Neural-network predictions:

Ti7Ga5Ge4 in No. 9, (010) surface by ML-DFT-r2SCAN → work function 4.40 eV